Output of a DFT surrogate for real and hypothetical materials (not calculations)

* Mg2Mn7Pt8Zn6 (Pm-3m), (Mn_Pt + Pt_Mn) defect complex, charge: 0: ML-r2SCAN energy to exchange two nearby atoms 0.63 eV
* Ti (titanium) (Im-3m), isolated Mg solute atom: ML-r2SCAN heat of solution from its element 0.58 eV
* Mn4ScTa4Zr2 (Amm2), (0 0 1) surface: ML-r2SCAN work function 3.39 eV
* Nb2O5 (niobia) (C2/c), interstitial hydrogen atom (H_i): an ML model of the study of a defect (r2SCAN, against HSE06's band edges, with one trapped carrier's self-interaction removed) (remark: further charges may be stable) defect's formation energy in mid-gap, under the growth that favours it -0.60 eV
* SrCa10Bi6Sb4Se (P-1): ML-r2SCAN+rVV10 predicted band gap 0.71 eV
* CaGe3Mg2O9 (C222), (1 3 1) surface, from the bulk band edges: ML-HSE06 ionization energy 8.52 eV
* P6/mmm VB2(10-11) on P3221 SiO2(01-11), fit 4: ML-r2SCAN+rVV10 (remark: this method failed a lab check) work of separation 1.25 J/m²
* LaPt5/AlN (000-1): ML-r2SCAN with HSE06 band edges (remark: this method failed a lab check) electron barrier 3.62 eV
* BaTe3 (001)/CaO (100) interface: ML-r2SCAN+rVV10 (remark: this method failed a lab check) work of separation 0.27 J/m²
* InSTa4W4 (I4mm): ML-r2SCAN bulk modulus 157 GPa
* interface between In (101) and Y2Si2O7 (111): ML-r2SCAN+rVV10 (remark: this method failed a lab check) work of separation 0.50 J/m²
* amorphous Ta76Y24 oxide: an ML model of a learned potential density 6.09 g/cm³